# ML estimates

| Formula | Method | Remark | Separation work [J m-2] |
|---|---|---|---|
| KErS$_{2}$(10$\bar{1}$4)/BaH$_{2}$(100) | ML-r2SCAN+rVV10 | this method failed a lab check | 0.7 |